Approximate values: calculated results with some random noise added.

Going by approximate HSE06, the solute segregation energy ΔE_seg referenced to a bulk-like site in Ge for B in place of Ge at the interface of GaAs on Ge(110) (1.46×10¹⁴ per cm²) should be about 0.07 eV.
The approximate HSE06 number for the interfacial segregation energy relative to bulk Si0.75Ge0.25 of substitutional In on Ge or Si sites at the Si/Si0.75Ge0.25(001) heterointerface (at a coverage of 1.66 × 10¹⁴ atoms cm⁻²) (remark: the alloy is an ordered stand-in) is about -0.07 eV.
For the GaP/Si(001) heterojunction with C replacing an interfacial Si atom (at a coverage of 0.84 × 10¹⁴ atoms cm⁻²), the solute segregation energy ΔE_seg referenced to a bulk-like site in Si expected from approximate r²SCAN is -0.4 eV.
Turning to the GaP/Si(001) heterojunction with N replacing an interfacial Si atom (at a coverage of 1.69 × 10¹⁴ atoms cm⁻²) (remark: another sort of site lies lower), the approximate r²SCAN solute segregation energy ΔE_seg referenced to a bulk-like site in Si amounts to about -0.4 eV.
Within the approximate r²SCAN approximation, the interfacial segregation energy relative to bulk GaAs for Al0.25Ga0.75As on GaAs(001) with F incorporated interstitially at the interface (at a coverage of 0.78 × 10¹⁴ atoms cm⁻²) takes the value about -0.55 eV.
Note that the approximate r²SCAN interfacial segregation energy relative to bulk In0.5Al0.5P for the In0.5Al0.5P/In0.5Ga0.5P(001) heterojunction with an interfacial As_P defect (at a coverage of 0.78 × 10¹⁴ atoms cm⁻²) is about -0.1 eV.
At the approximate r²SCAN level, the interfacial segregation energy relative to bulk GaN for the AlN/GaN(0001) heterojunction with an interfacial O_N defect (at a coverage of 2.85 × 10¹⁴ atoms cm⁻²) is about 0.09 eV.
Approximate r²SCAN interfacial segregation energy relative to bulk GaAs for the Al0.5Ga0.5As/GaAs(001) heterojunction with an interfacial Se_As defect (at a coverage of 1.56 × 10¹⁴ atoms cm⁻²): -0.04 eV.
We consider tin substituted for aluminum or indium at the interface between In0.5Al0.5As and the InP(001) substrate (at a coverage of 1.43 × 10¹⁴ atoms cm⁻²), for which the approximate r²SCAN interfacial segregation energy relative to bulk InP is -0.2 eV.
If you need the interfacial segregation energy relative to bulk GaN for the In0.25Ga0.75N/GaN(0001) heterojunction with an interfacial P_N defect (at a coverage of 2.85 × 10¹⁴ atoms cm⁻²), approximate HSE06 gives about -0.4 eV.
Approximate r²SCAN solute segregation energy ΔE_seg referenced to a bulk-like site in Si for the GaP/Si(001) heterojunction with Bi replacing an interfacial Si atom (at a coverage of 0.84 × 10¹⁴ atoms cm⁻²): 0.00 eV.
